compound & symmetry & system & method & result \\
\hline
Ag$_{47}$RhS$_{24}$ & Amm2 & at 300 K & ML-r²SCAN & 90% thermal conductivity accumulation frequency 115 cm⁻¹ \\
TeAs4Ru3Br4O16 & P-1 & - & ML-r²SCAN+rVV10 shifted to the HSE06 gap & direct absorption onset at α = 1 μm⁻¹ 2.38 eV \\
Y$_{4}$TiPbO$_{10}$ & Pnma & - & ML-r²SCAN + SOC & SOC-induced valence-band spin splitting 0.00 meV \\
Co2ScB & C2/m & - & ML-r²SCAN & T$_{Debye}$ 523 K \\
CaAsO3 & R3 & - & ML-r²SCAN & largest piezoelectric shear constant d 36 pC/N \\
NaCrF$_{6}$ & Pmn2$_{1}$ & - & ML-DD-r²SCANH with spin-orbit coupling & excess of the smallest direct bandgap over the fundamental bandgap at the DD-r2SCANH level 0.000 eV \\
CrFe$_{3}$Ni$_{3}$IrRu & P2 & - & ML-r²SCAN & average interband contribution to Im(ε) in the 800–2500 nm range 57.7 \\
NdZn$_{3}$Si$_{2}$ & P6/mmm & - & ML-r²SCAN & bulk modulus −V(∂P/∂V) 91 GPa \\
Pd$_{8}$NbSi$_{2}$ & C2/m & - & ML-r²SCAN & interband imaginary permittivity ε″ at 1.25 eV 31.6 \\
Na$_{2}$HgSnS$_{4}$ & I$\bar{4}$ & - & ML-r²SCAN+rVV10 and r²SCAN & maximum thickness-shear-mode (TSM) coupling coefficient k² 23.9 % \\
Sc$_{4}$IrCu$_{2}$Al & R$\bar{3}$m & - & ML-r²SCAN & T$_{Debye}$ 353 K \\
Sr$_{2}$NiAgP$_{2}$ & P$\bar{6}$m2 & - & ML-r²SCAN & unscreened plasma energy (minimum over polarisation directions) 0.24 eV \\